Calculated results with some random noise added

Crystal, System, Functional, Remark, Result
monoclinic HfO2, defect pair of a S substitutional on O and interstitial H, approximate DFT-HSE06, a level of S_O–H_i may be missing, "binding energy (S_{O}^2+ + H_{i}^+ ⇌ (S_{O}-H_{i})^3+, isolated defects minus complex) -0.15 eV"
sapphire (Al2O3), defect pair of a Zr substitutional on Al and a Zr substitutional on Al, approximate DFT-HSE06, -, "binding energy (Zr_{Al}^0 + Zr_{Al}^+ ⇌ (Zr_{Al}-Zr_{Al})^+, isolated defects minus complex) 1.13 eV"